| compound | symmetry | system | functional | ΔE_f [eV] |
|---|---|---|---|---|
| In3NiMo2Cs | #227 | neutral Ni vacancy defect (Vac(Ni)), nickel chemical potential at its upper limit | ML-r²SCAN | 1.42 |
| HfTiSnC | #187 | neutral Ti vacancy defect (Vac(Ti)), titanium chemical potential at its upper limit | ML-r²SCAN | 3.80 |
| MnAlO(PO4) | #14 | neutral Al vacancy defect (Vac(Al)), aluminum chemical potential at its upper limit | ML-r²SCAN+U | 11.23 |
| La6Pd2N | #14 | neutral N vacancy defect (Vac(N)), nitrogen chemical potential at its upper limit | ML-r²SCANh | 3.39 |